Calculated results with some random noise added

{"formula": "monoclinic HfO2", "case": "Sc_Hf-Y_Hf complex", "xc": "approximate HSE06", "remark": "the host may rearrange around Sc_Hf–Y_Hf(+1)", "+1/0 thermodynamic level (from VBM) [eV]": 0.63}